Estimates for ideal, clean interfaces

Crystal, Method, Work of separation [J m⁻²]
cubic LaRh2 (100)/cubic MgAu (110) stack, ML-estimated r2SCAN+rVV10, 2.53